Crystal; Space group; Case; Theory; Remark; Result
Ti₁₂Mn₃Zn₉Co₅; P4/mmm; -; ML-r2SCAN; -; Drude plasma energy ħΩ_p 2.19 eV
Fe₃Ge (110) surface; Pm3̄m; -; ML-r2SCAN; -; surface energy σ 2.08 J/m2
diindium trioxide; Ia3̄; Fe on the In site; ML-HSE06; further charges may be stable; (0/−) acceptor level above the valence band 2.64 eV
Cs₇MgSn₈Bi₈; Pmm2; -; ML-r2SCAN; -; effective hole mass 1.42 m_e
Nb₂RhGa₃ (101̄2) surface; P6₃/mmc; -; ML-r2SCAN; -; WF 4.22 eV
ordered Ba₀.₂₅Sr₀.₇₅NiS₂O₈; C2; -; ML-r²SCAN+U; -; estimated energy gap 4.23 eV
La₃SbCl₆; P2₁; neutral Cl vacancy, in the chlorine-rich limit; ML-r²SCAN+rVV10; -; formation energy 4.40 eV
AgScO₂(0001) (R3̄m) on top of Ag₃PSe₄(010) (Pmn2₁); -; -; ML-r²SCAN+rVV10 with HSE06 band edges; -; VBO (AgScO₂ relative to Ag₃PSe₄) 0.02 eV
LiTiIrAl (111) surface; F4̄3m; -; ML-r2SCAN; -; surface energy σ 1.70 J/m2
Ba₆Ta₂As₃P₃O₂; Pnma; -; ML-r²SCAN+rVV10; -; estimated energy gap 1.18 eV
In₀.₂₅Ga₀.₇₅As₀.₁₈₇₅Sb₀.₈₁₂₅/Al₀.₂₅Ga₀.₇₅Sb, strained to AlSb (001); -; -; ML-HSE06 with spin–orbit coupling; this method failed a lab check; CBO (Al₀.₂₅Ga₀.₇₅Sb relative to In₀.₂₅Ga₀.₇₅As₀.₁₈₇₅Sb₀.₈₁₂₅) 0.48 eV
Si₀.₀₆₂₅Ge₀.₉₃₇₅/Si₀.₇₁₈₇₅Ge₀.₂₈₁₂₅, strained to Ge (001); -; -; ML-HSE06 with spin–orbit coupling; this method failed a lab check; CBO (Si₀.₇₁₈₇₅Ge₀.₂₈₁₂₅ relative to Si₀.₀₆₂₅Ge₀.₉₃₇₅) -0.57 eV
SrCa₇Mg₇NiO₁₆; Pmmm; -; ML-r²SCAN+U; -; estimated energy gap 3.23 eV
Cd₄O₃Te (331) surface; P4̄3m; -; ML-PBEsol; -; surface energy σ 0.50 J/m2
P₉Ga₂In; P4/mmm; -; ML-r2SCAN; -; Drude plasma energy ħΩ_p 3.06 eV
Mo₂N(001) with a Rh(001) overlayer; -; -; ML-r²SCAN+rVV10; this method failed a lab check; work of separation W_sep 4.41 J/m2
elemental antimony; Cmce; -; ML-r2SCAN; -; Drude plasma energy ħΩ_p 1.78 eV
Na2CeGeTe4; P2/m; -; ML-r²SCAN+rVV10; -; electron effective mass m* 23.1 m_e
NiRh₁₄Cu; P6₃22; -; ML-r2SCAN; -; Drude plasma energy ħΩ_p 4.66 eV
NbAsSeCl2F8; R32; -; ML-r²SCAN+rVV10; -; estimated energy gap 3.04 eV
Nb₃V₁₅Si₈Te₁₂; R3̄; -; ML-r2SCAN; -; Drude plasma energy ħΩ_p 1.08 eV
In₀.₁₂₅Al₀.₇₅Ga₀.₁₂₅As/MgS, strained to InP (001); -; -; ML-HSE06 with spin–orbit coupling; this method failed a lab check; VBO (In₀.₁₂₅Al₀.₇₅Ga₀.₁₂₅As relative to MgS) 2.16 eV
KMgAsO₄; P4/mmm; -; ML-r²SCAN, averaged at 300 K, over all directions; -; average effective mass of holes 2.71 m_e
YScCl₂O₂; P1̄; -; ML-r²SCAN+rVV10; without LO-TO splitting; ω_max(Γ) 614 cm⁻¹
Rb₈Ti₄Cr₂Fe₂O₂₃ (110) surface; P1; from the bulk band edges; ML-r²SCAN+U; -; valence band maximum below the vacuum level 4.82 eV
amorphous Hf66Sn26Y8 oxynitride with 50% N; -; -; ML-r²SCAN with HSE06's shift; "a learned potential made the glass; this method failed a lab check"; estimated Tauc gap 2.88 eV
Ag2HgGeS4; I-4; (110) surface; an ML model of the study of adsorption in HSE06+D4 (starting from r²SCAN+rVV10's structures); -; ΔE_ads of S (HSE06-D4) 0.38 eV
Rb₂P₃(111) (Fmmm) on top of InP(110) (F4̄3m), fit 2; -; -; ML-r²SCAN+rVV10 with HSE06 band edges; -; VBO (Rb₂P₃ relative to InP) 0.87 eV
Li₂CuGe₄ (101) surface; P4/mmm; -; ML-r2SCAN; -; WF 3.85 eV
NaGd3Si4Te13; Cm; -; ML-r2SCAN; without LO-TO splitting; ω_max(Γ) 404 cm⁻¹
KBaInWO₆; F4̄3m; -; ML-r²SCAN and HSE06; -; low-frequency dielectric constant 23.0
Ibam SiS2(110) on Pmc21 AlGaN2(110) [wurtzite (10-10)], fit 3; -; -; ML-r²SCAN+rVV10; this method failed a lab check; work of separation W_sep 0.33 J/m2